# Neural-network predictions for materials that may not exist (not simulated directly)

ML-r2SCAN run on YRu₆Ge₄ (space group #187) finished: bulk modulus B = 213 GPa